crystalline ZrSnC$_{2}$ gate on Al$_{2}$O$_{3}$, with 7 O/nm² at the interface by ML-r2SCAN (remark: a learned potential made the glass) => unrelaxed work of separation 1.79 J/m²
Au$_{3}$Pt gate on HfO$_{2}$ by ML-r2SCAN (remark: a learned potential made the glass) => unrelaxed work of separation 0.76 J/m²
largely disordered Tl gate on Al$_{2}$O$_{3}$ by ML-r2SCAN (remark: a learned potential made the glass) => unrelaxed work of separation 0.32 J/m²
largely disordered Cr$_{3}$Zn gate on ZrO$_{2}$, with 4.5 O/nm² at the interface by ML-r2SCAN (remark: a learned potential made the glass) => unrelaxed work of separation 2.82 J/m²
Sr$_{3}$Mn gate on HfO$_{2}$ by ML-r2SCAN (remark: a learned potential made the glass) => unrelaxed work of separation 2.64 J/m²
crystalline Ir$_{3}$Ag gate on Al$_{2}$O$_{3}$, with 7 O/nm² at the interface by ML-r2SCAN (remark: a learned potential made the glass) => unrelaxed work of separation 1.59 J/m²
Ta$_{3}$Nb gate on SiO$_{2}$ by ML-r2SCAN (remark: a learned potential made the glass) => unrelaxed work of separation 2.57 J/m²
crystalline Ni$_{3}$Hf gate on Al$_{2}$O$_{3}$, with 4.5 O/nm² at the interface by ML-r2SCAN (remark: a learned potential made the glass) => unrelaxed work of separation 3.23 J/m²
crystalline Co$_{3}$W gate on ZrO$_{2}$ by ML-r2SCAN (remark: a learned potential made the glass) => unrelaxed work of separation 2.55 J/m²
AlNi$_{3}$ gate on Al$_{2}$O$_{3}$ by ML-r2SCAN (remark: a learned potential made the glass) => unrelaxed work of separation 1.59 J/m²
crystalline Pt$_{3}$Nb gate on ZrO$_{2}$ by ML-r2SCAN (remark: a learned potential made the glass) => unrelaxed work of separation 3.10 J/m²
Re$_{3}$In gate on ZrO$_{2}$, with 2 O/nm² at the interface by ML-r2SCAN (remark: a learned potential made the glass) => unrelaxed work of separation 1.67 J/m²
Al$_{3}$Ni gate on HfSiO$_{4}$ by ML-r2SCAN (remark: a learned potential made the glass) => unrelaxed work of separation 1.07 J/m²
Ti$_{3}$Ni gate on ZrO$_{2}$, with 4.5 O/nm² at the interface by ML-r2SCAN (remark: a learned potential made the glass) => unrelaxed work of separation 4.12 J/m²
crystalline IrW gate on HfO$_{2}$, with 7 O/nm² at the interface by ML-r2SCAN (remark: a learned potential made the glass) => unrelaxed work of separation 2.47 J/m²
largely disordered LaMo gate on Al$_{2}$O$_{3}$ by ML-r2SCAN (remark: a learned potential made the glass) => unrelaxed work of separation 3.41 J/m²
Re$_{3}$Ir gate on Al$_{2}$O$_{3}$, with 4.5 O/nm² at the interface by ML-r2SCAN (remark: a learned potential made the glass) => unrelaxed work of separation 1.85 J/m²
Tc$_{3}$V gate on HfO$_{2}$ by ML-r2SCAN (remark: a learned potential made the glass) => unrelaxed work of separation 2.74 J/m²
NbSc gate on Al$_{2}$O$_{3}$ by ML-r2SCAN (remark: a learned potential made the glass) => unrelaxed work of separation 4.12 J/m²
crystalline W$_{3}$ZrN$_{4}$ gate on HfO$_{2}$ by ML-r2SCAN (remark: a learned potential made the glass) => unrelaxed work of separation 1.50 J/m²
BeSn gate on ZrO$_{2}$, with 7 O/nm² at the interface by ML-r2SCAN (remark: a learned potential made the glass) => unrelaxed work of separation 3.67 J/m²
Ti$_{3}$Zr gate on Al$_{2}$O$_{3}$ by ML-r2SCAN (remark: a learned potential made the glass) => unrelaxed work of separation 4.03 J/m²
Ti$_{3}$Pb gate on SiO$_{2}$ by ML-r2SCAN (remark: a learned potential made the glass) => unrelaxed work of separation 0.74 J/m²
Hf3Ni on amorphous SiO2 by ML-r2SCAN (remark: a learned potential made the glass) => unrelaxed work of separation 3.07 J/m²
Zr$_{3}$Y gate on HfSiO$_{4}$ by ML-r2SCAN (remark: a learned potential made the glass) => unrelaxed work of separation 2.80 J/m²
MnW on amorphous ZrO2 with 7 O/nm² between them by ML-r2SCAN (remark: a learned potential made the glass) => unrelaxed work of separation 2.76 J/m²
crystalline HfNb gate on ZrO$_{2}$ by ML-r2SCAN (remark: a learned potential made the glass) => unrelaxed work of separation 4.11 J/m²
Mo$_{3}$In gate on Al$_{2}$O$_{3}$ by ML-r2SCAN (remark: a learned potential made the glass) => unrelaxed work of separation 0.80 J/m²
In3Hf on amorphous HfSiO4 by ML-r2SCAN (remark: a learned potential made the glass) => unrelaxed work of separation 0.44 J/m²
largely disordered Hf$_{3}$Cr gate on Al$_{2}$O$_{3}$ by ML-r2SCAN (remark: a learned potential made the glass) => unrelaxed work of separation 4.22 J/m²
largely disordered Ta3La on amorphous Al2O3 with 4.5 O/nm² between them by ML-r2SCAN (remark: a learned potential made the glass) => unrelaxed work of separation 2.84 J/m²
crystalline Hf3WN4 on amorphous HfSiO4 by ML-r2SCAN (remark: a learned potential made the glass) => unrelaxed work of separation 0.80 J/m²